Machine-learning estimates, not calculations

formula, functional, remark, work of separation [J/m²]
cubic ZnGa2O4(110) with a cubic SrTl(110) overlayer, surrogate r2SCAN+rVV10, this method failed a lab check: work of separation, 1.52
body-centered cubic W(110) with an anti-ThCr2Si2-type Gd2BiO2(101) overlayer, surrogate r2SCAN+rVV10, -, 2.42
tetragonal TlInTe2(110) with an orthorhombic BiInO3(100) overlayer, surrogate r2SCAN+rVV10, -, 0.85
Cu3Au-type HfIr3(100) with a monoclinic Sr2Ru3O10(100) overlayer, surrogate r2SCAN+rVV10, -, 2.93